Estimates from a network trained on simulations for materials that may not exist (not calculations):

With ML-r2SCAN+rVV10, we obtain for tetragonal ordered In0.25Ga0.75Sb (I-42m) a hole mass of 0.290 m_e.

Calculations on Au(001)/SnO(001) (litharge type) with ML-r2SCAN+rVV10 (remark: this method failed a lab check) yield a work of separation of 1.24 J/m².